Estimates for ideal, clean interfaces

According to ML-predicted r²SCAN+rVV10, a film of Ba2PdF6 (100) (Cmce) on NaBr (100) (Fm-3m) has a work of separation of 0.64 J/m².

According to ML-predicted r²SCAN+rVV10, a film of YSi (111) (Cmcm) on Rh2P (111) (Fm-3m) has a work of separation of 2.86 J/m².

At the ML-predicted r²SCAN+rVV10 level, a film of NaF (100) (Fm-3m) on Ag2SiS3 (001) (P2_1/c) shows a work of separation of 0.31 J/m².

According to ML-predicted r²SCAN+rVV10, a film of ZrB2 (0001) (P6/mmm) on Pt5Se4 (001) (P2_1/c) has a work of separation of 3.57 J/m².

According to ML-predicted r²SCAN+rVV10, Pb(111) on LaB6(111) (calcium hexaboride structure) (remark: this method has passed no lab check, and failed one on pairs that react) has a work of separation of 0.81 J/m².

At the ML-predicted r²SCAN+rVV10 level, Pm-3m ScAl3(110) on R32 Ni3Se2(11-20) shows a work of separation of 3.62 J/m².

According to ML-predicted r²SCAN+rVV10, a film of Co2Si (100) (Pnma) on TaB (010) (Cmcm) has a work of separation of 6.43 J/m².

At the ML-predicted r²SCAN+rVV10 level, a film of MgPd (110) (Pm-3m) on InP (110) (F-43m) (remark: this method failed a lab check: work of separation) shows a work of separation of 1.43 J/m².